the interface between NiAs and InP(110) was studied in ML-r2SCAN with HSE06 band edges (remark: this method failed a lab check), where its electron barrier equals 0.35 eV.
the interface between Hf$_5$Si$_3$ and H-terminated diamond(110) was studied in ML-r2SCAN with HSE06 band edges (remark: this method failed a lab check), where its electron barrier equals 4.89 eV.
Within ML-r2SCAN with HSE06 band edges, the interface between ZrGe and α-Ga$_2$O$_3$(0001) (remark: this method failed a lab check) is found to have an electron barrier of 0.24 eV.
the interface between ZrRuSi and InAlP$_2$(001) was studied in ML-r2SCAN with HSE06 band edges (remark: this method failed a lab check), where its electron barrier equals 1.03 eV.
Nb3Ga on CdZnTe2(001) was studied in ML-r2SCAN with HSE06 band edges (remark: this method failed a lab check), where its electron barrier equals 0.84 eV.
Within ML-r2SCAN with HSE06 band edges, FeCo2Ga on Ge(110) (remark: this method failed a lab check) is found to have an electron barrier of 0.49 eV.
Within ML-r2SCAN with HSE06 band edges, the interface between RhSn and 4H-SiC(000-1) (remark: this method failed a lab check) is found to have an electron barrier of 1.32 eV.
the interface between MoAl$_5$ and In$_2$AsP(110) was studied in ML-r2SCAN with HSE06 band edges (remark: this method failed a lab check), where its electron barrier equals -0.17 eV.
Within ML-r2SCAN with HSE06 band edges, the interface between Ni$_2$In$_3$ and InAlAs$_2$(110) (remark: this method failed a lab check) is found to have an electron barrier of 0.62 eV.
the interface between ScAs and c-BN(110) was studied in ML-r2SCAN with HSE06 band edges (remark: this method failed a lab check), where its electron barrier equals 2.82 eV.
the interface between BaGe and ZnO(10-10) was studied in ML-r2SCAN with HSE06 band edges (remark: this method failed a lab check), where its electron barrier equals -0.36 eV.
the interface between Mo$_2$B and GaP(100) was studied in ML-r2SCAN with HSE06 band edges (remark: this method failed a lab check), where its electron barrier equals 1.13 eV.